These calculated values have been blurred a little, so none is exact.

Turning to Se in place of Ge or Si at the interface of Si0.5Ge0.5 on Si(001) (0.84×10¹⁴ per cm²) (remark: the alloy is an ordered stand-in), the approximate r2SCAN meta-GGA E(impurity at interface) − E(impurity in bulk Si) amounts to -0.1 eV.
If approximate HSE06 hybrid DFT is used for the C–S complex (C_O–S_O) in monoclinic hafnium oxide (P2_1/c) (remark: a level of C_O–S_O may be missing), the resulting metastable transition level ε(0/-) measured down from the CBM is 1.2 eV.
Based on approximate r2SCAN meta-GGA, the activation energy of the diffusion coefficient for migration of the Al_Ti–Va_Ti pair in hcp titanium is estimated at about 3.51 eV.
Checked the approximate HSE06 hybrid DFT highest solute-jump saddle-point energy E_sp for migration of the Si_Ga–Va_Ga pair in β-gallium oxide (-2 charge state) (remark: r2SCAN's barrier changed by +0.40 eV from the smaller supercell to the larger, so it may not be converged in the cell's size) and got about 3.07 eV.
Using approximate HSE06 hybrid DFT, we find that the metastable transition level ε(0/-) measured down from the CBM for the Y–H complex (Y_Zr–H_i) in ordered Hf0.5Zr0.5O2 (Pc, modeled as an ordered alloy) is -0.22 eV.
The approximate HSE06 hybrid DFT result for the transition level ε(3+/2+) measured from the VBM of Ca on Al's site next to a vacancy of Al in alpha-Al2O3 (R-3c) (remark: Ca_Al–v_Al(+3) can rearrange into a lower defect; the host may rearrange around Ca_Al–v_Al(+3); Ca_Al–v_Al(+2) can rearrange into a lower defect; the host may rearrange around Ca_Al–v_Al(+2); Ca_Al–v_Al can rearrange into a lower defect) is -0.07 eV.
For the ideal work of separation of hexagonal niobium nitride (10-10)/monoclinic Ag2SiS3(001) (remark: this method failed a lab check: work of separation), approximate r2SCAN+rVV10 yields 0.1 J/m².
When the tin monoxide/WSTe vdW heterojunction is treated with approximate r2SCAN+rVV10 with HSE06 band edges, the CBO (SnO − WSTe) is about 1.00 eV.
Next is N substituting for Ge at the interface between GaAs and the Ge(001) substrate (at a coverage of 1.55 × 10¹⁴ atoms cm⁻²), where approximate r2SCAN meta-GGA puts the E(impurity at interface) − E(impurity in bulk Ge) at -0.37 eV.
The entry for Si_i migration in zincblende indium phosphide (+2 charge state) records the approximate HSE06 hybrid DFT migration barrier in all three dimensions as about 1.05 eV.
For a system consisting of the Ge–Sc complex (Ge_Ga–Sc_Ga) in alpha-gallium nitride, the approximate HSE06 hybrid DFT binding energy of the complex (positive means attraction) for neutral defects is 0.35 eV.
The approximate HSE06 hybrid DFT prediction for the change in the band offsets of In0.5Ga0.5As relative to InP of Fe in place of Ga or In at the interface of In0.5Ga0.5As on InP(001) (1.43×10¹⁴ per cm²) is about 0.0 eV.
With the approximate r2SCAN meta-GGA functional, the metastable transition level ε(-/2-) measured from the VBM for a vacancy of Si next to interstitial H in HfSiO4 (I41/amd) works out to about 1.23 eV.
We report the approximate r2SCAN (VASP, relaxed) change in electron barrier height (ΔΦ_B,n) for Ga for Si in plane 2 (site 4, with 2 Ti and 4 Si as neighbours) at a contact of amorphous Ti0.50Si0.50 on Si, sample 1 as about -0.07 eV.
Q: What is the approximate HSE06 hybrid DFT E_mig within the (0 0 1) plane for Fe migration by the interstitial mechanism in BeO (P63mc, wurtzite, charge 0, unpaired electrons: 2)? A: about 0.7 eV.
